Neural-network predictions for possibly hypothetical materials (not calculations).

With ML-r²SCAN+U, we obtain for rhombohedral Cs₂NiNbO₆ (space group #146) a conduction-band effective mass parallel to the ab plane of 9.2 m_0. Calculations on hexagonal Nb₃TeI₇ (space group #186) with ML-r²SCAN+rVV10 yield a conduction-band effective mass parallel to the ab plane of 2.20 m_0.